These calculated values have been blurred a little, so none is exact.

Entry for N replacing O adjacent to Y replacing Al in alpha-aluminum(III) oxide (R$\bar{3}$c) (remark: the host may rearrange around N_O–Y_Al(+3)): approximate PBE0 (+/3+) level relative to the valence band maximum = about 1.6 eV.
For a system consisting of F replacing C adjacent to N replacing C in 4H-carborundum (P6$_{3}$mc), the approximate r²SCAN (-/0) level relative to the valence band maximum is 2.80 eV.
As for B on Be's site next to a vacancy of O in wurtzite BeO (P63mc) (remark: B_Be–v_O can rearrange into a lower defect), the (+/3+) level relative to the valence band maximum with approximate r²SCAN comes out at 2.0 eV.
In the approximate PBE0 description of Ge replacing La adjacent to Hf replacing La in A-lanthanum sesquioxide (remark: the host may rearrange around Ge_La–Hf_La(0); the host may rearrange around Ge_La–Hf_La(-2)), the (2-/0) level relative to the valence band maximum is about 4.3 eV.
The approximate r²SCAN value of the (+/2+) level relative to the valence band maximum for C replacing Si adjacent to S replacing O in low quartz (silicon(IV) oxide) (remark: C_Si–S_O can rearrange into a lower defect; the host may rearrange around C_Si–S_O(+2)) is 0.09 eV.
In the case of Cl replacing O adjacent to an Al monovacancy in α-aluminum(III) oxide (remark: Cl_O–v_Al(+3) can rearrange into a lower defect; Cl_O–v_Al(+2) can rearrange into a lower defect; Cl_O–v_Al can rearrange into a lower defect), the (2+/3+) level relative to the valence band maximum from approximate HSE06 is about 0.4 eV.
Within approximate r²SCAN, the (+/2+) level relative to the valence band maximum for La replacing Hf adjacent to a Cu interstitial defect in monoclinic hafnium(IV) oxide comes to about 0.60 eV.
Based on approximate PBE0, the (-/0) level relative to the valence band maximum for Al replacing Si adjacent to Hf replacing Si in β-trisilicon tetranitride is estimated at 1.09 eV.
Question: For Al replacing Si adjacent to Al replacing Si in sinoite (disilicon dinitride oxide), what is the (0/+) level relative to the valence band maximum in approximate HSE06? Answer: 0.3 eV.
Within the approximate r²SCAN approximation, the (0/+) level relative to the valence band maximum for C replacing Al adjacent to Y replacing Al in alpha-aluminum(III) oxide takes the value about 4.24 eV.
When F replacing O adjacent to N replacing O in monoclinic hafnium zirconate (Pc, alloy in an ordered configuration) is treated with approximate HSE06, the (-/0) level relative to the valence band maximum is 5.29 eV.
We consider Hf replacing Si adjacent to Mg replacing Si in beta-trisilicon tetranitride (P6$_{3}$/m), for which the approximate r²SCAN (2-/-) level relative to the valence band maximum is 1.1 eV.
Note on C on O's site next to Si on Hf's site in HfO2 (Pca21) (remark: the host may rearrange around C_O–Si_Hf(+6); C_O–Si_Hf(+6) may not be converged): (4+/6+) level relative to the valence band maximum with approximate PBE0 is about 2.47 eV.
